ML-r2SCAN gives Pd4GeSb3 in Pm an incompressibility K of 114 GPa. ML-r²SCAN + SOC predicts that ordered Rb0.5K0.5BH4 in R-3m has a spin splitting of the valence band of 0.0 meV. ML-r2SCAN gives Sc3Al8Zn4In2Fe7 in C2/m an elastic stiffness constant C13 of 47 GPa. ML-r²SCAN+U predicts that CrZr2O4 in P21/c (at 300 K) has a heat-capacity-weighted mean anharmonic linewidth relative to frequency (%) of 2.0. ML-r²SCAN+rVV10 predicts that CdFe4Sb4Se in R3m has a constant-volume specific heat capacity at 298 K of 0.26 J/(g K). ML-r2SCAN gives Al4Zn3 in Immm an average sound speed v_avg of 2.8 km s⁻¹. ML-r²SCAN + SOC predicts that Ca2Br3Cl in C2/m has a conduction-electron spin splitting of 0 meV. ML-r2SCAN gives Mo4Cu2Ag in R-3m a real dielectric function ε_1(633 nm) of -1.